Machine-learning estimates, not calculations

At the estimated HSE06 level, a single Zn atom replacing Ga next to a single Se atom replacing N in wurtzite GaN (remark: shallow levels aren't counted) shows a +1/0 level relative to the VBM of 0.02 eV.

According to ML-HSE06, the Ga_N-Lu_B complex in cubic BN (remark: shallow levels aren't counted) has a thermodynamic charge transition level (+3/+2) from the valence band of 0.4 eV.

At the ML-HSE06 level, Ga on Zn's site next to W on In's site in InGaZnO4 in P2/m (an ordered alloy) shows a defect-pair binding energy for Ga_Zn(+1) + W_In(+2) → Ga_Zn–W_In(+3) of -0.62 eV.

At the estimated HSE06 level, indium at a titanium site paired with lithium on the titanium site in rutile TiO2 shows a charge-conserving binding energy for In_Ti(-1) + Li_Ti(-3) → In_Ti–Li_Ti(-4) of -0.23 eV.